Estimates, from a fitted model

For each compound: ML-estimated melting point [K]; ML-estimated enthalpy of formation [eV/atom]
dititanium carbide (Ti₂C) is 2500 -0.76
NdHCl₂ is 1000 -2.1
TbSBr is 1500 -2.3
Zr5S3 is 2200 -1.4
Li₃AgO₂ (lithium silver oxide) is 1100 -1.6
PrBe13 is 2000 -0.15
Nd26Ti8In9 is 1200 -0.32
Y-Au compound YAu₅ is 1500 -0.41